a-SiO2/a-HfO2 heterostructure with a ternary oxide interlayer of 75 cation% U and 25 cation% Sc
functional: ML-r2SCAN meta-GGA
remark: a learned potential made the glass; this method failed a lab check; the HfO2 is largely crystalline
threshold shift: -0.18 V

a-SiO2/a-HfO2 heterostructure with a ternary oxide interlayer of 75 cation% Po and 25 cation% Eu
functional: ML-r2SCAN meta-GGA
remark: a learned potential made the glass; this method failed a lab check; the HfO2 is largely crystalline
threshold shift: -0.82 V

amorphous SiO2/HfO2 with an oxide layer of 75% Sr and 25% Sc
functional: ML-r2SCAN meta-GGA
remark: a learned potential made the glass; this method failed a lab check; the HfO2 is largely crystalline
threshold shift: -0.96 V

a-SiO2/a-HfO2 heterostructure with a ternary oxide interlayer of 50 cation% Ti and 50 cation% Y
functional: ML-r2SCAN meta-GGA
remark: a learned potential made the glass; this method failed a lab check; the HfO2 is largely crystalline
threshold shift: -0.18 V

a-SiO2/a-HfO2 heterostructure with a ternary oxide interlayer of 50 cation% Sm and 50 cation% Te
functional: ML-r2SCAN meta-GGA
remark: a learned potential made the glass; this method failed a lab check; the HfO2 is largely crystalline
threshold shift: -0.53 V

amorphous SiO2/HfO2 with an oxide layer of 50% B and 50% Ge
functional: ML-r2SCAN meta-GGA
remark: a learned potential made the glass; this method failed a lab check; the HfO2 is largely crystalline
threshold shift: -0.15 V

a-SiO2/a-HfO2 heterostructure with a ternary oxide interlayer of 75 cation% Si and 25 cation% Ga
functional: ML-r2SCAN meta-GGA
remark: a learned potential made the glass; this method failed a lab check; the HfO2 is largely crystalline
threshold shift: -0.05 V

a-SiO2/a-HfO2 heterostructure with a ternary oxide interlayer of 75 cation% B and 25 cation% Tl
functional: ML-r2SCAN meta-GGA
remark: a learned potential made the glass; this method failed a lab check; the HfO2 is largely crystalline
threshold shift: -0.65 V

amorphous SiO2/HfO2 with an oxide layer of 50% In and 50% Sr
functional: ML-r2SCAN meta-GGA
remark: a learned potential made the glass; this method failed a lab check; the HfO2 is largely crystalline
threshold shift: -0.78 V

a-SiO2/a-HfO2 heterostructure with a ternary oxide interlayer of 75 cation% Be and 25 cation% Y
functional: ML-r2SCAN meta-GGA
remark: a learned potential made the glass; this method failed a lab check; the HfO2 is largely crystalline
threshold shift: -0.07 V

a-SiO2/a-HfO2 heterostructure with a ternary oxide interlayer of 50 cation% Ac and 50 cation% Ta
functional: ML-r2SCAN meta-GGA
remark: a learned potential made the glass; this method failed a lab check; the HfO2 is largely crystalline
threshold shift: -0.38 V

amorphous SiO2/HfO2 with an oxide layer of 50% Ca and 50% Ti
functional: ML-r2SCAN meta-GGA
remark: a learned potential made the glass; this method failed a lab check; the HfO2 is largely crystalline
threshold shift: -0.44 V

amorphous SiO2/HfO2 with an oxide layer of 50% B and 50% Eu
functional: ML-r2SCAN meta-GGA
remark: a learned potential made the glass; this method failed a lab check; the HfO2 is largely crystalline
threshold shift: -0.34 V

a-SiO2/a-HfO2 heterostructure with a ternary oxide interlayer of 75 cation% Hf and 25 cation% Zr
functional: ML-r2SCAN meta-GGA
remark: a learned potential made the glass; this method failed a lab check; the HfO2 is largely crystalline
threshold shift: -0.15 V

a-SiO2/a-HfO2 heterostructure with a ternary oxide interlayer of 75 cation% Lu and 25 cation% W
functional: ML-r2SCAN meta-GGA
remark: a learned potential made the glass; this method failed a lab check; the HfO2 is largely crystalline
threshold shift: -0.12 V

amorphous SiO2/HfO2 with an oxide layer of 75% Sn and 25% P
functional: ML-r2SCAN meta-GGA
remark: a learned potential made the glass; this method failed a lab check; the HfO2 is largely crystalline
threshold shift: -0.16 V

amorphous SiO2/HfO2 with an oxide layer of Y, at 10.9×10¹⁴ cations/cm²
functional: ML-r2SCAN meta-GGA
remark: a learned potential made the glass; this method failed a lab check; the HfO2 is largely crystalline
threshold shift: -0.39 V

a-SiO2/a-HfO2 heterostructure with a ternary oxide interlayer of 75 cation% Ta and 25 cation% Al
functional: ML-r2SCAN meta-GGA
remark: a learned potential made the glass; this method failed a lab check; the HfO2 is largely crystalline
threshold shift: -0.03 V

a-SiO2/a-HfO2 heterostructure with a ternary oxide interlayer of 75 cation% Po and 25 cation% Ca
functional: ML-r2SCAN meta-GGA
remark: a learned potential made the glass; this method failed a lab check; the HfO2 is largely crystalline
threshold shift: -0.87 V

a-SiO2/a-HfO2 heterostructure with a ternary oxide interlayer of 75 cation% Mg and 25 cation% Ir
functional: ML-r2SCAN meta-GGA
remark: a learned potential made the glass; this method failed a lab check; the HfO2 is largely crystalline
threshold shift: -0.45 V

amorphous SiO2/HfO2 with an oxide layer of 75% Zr and 25% Sr
functional: ML-r2SCAN meta-GGA
remark: a learned potential made the glass; this method failed a lab check; the HfO2 is largely crystalline
threshold shift: -0.42 V

a-SiO2/a-HfO2 heterostructure with a ternary oxide interlayer of 50 cation% B and 50 cation% Ca
functional: ML-r2SCAN meta-GGA
remark: a learned potential made the glass; this method failed a lab check; the HfO2 is largely crystalline
threshold shift: -0.60 V

a-SiO2/a-HfO2 heterostructure with a ternary oxide interlayer of 75 cation% In and 25 cation% Nb
functional: ML-r2SCAN meta-GGA
remark: a learned potential made the glass; this method failed a lab check; the HfO2 is largely crystalline
threshold shift: -0.12 V

amorphous SiO2/HfO2 with an oxide layer of 50% Ta and 50% Y
functional: ML-r2SCAN meta-GGA
remark: a learned potential made the glass; this method failed a lab check; the HfO2 is largely crystalline
threshold shift: -0.19 V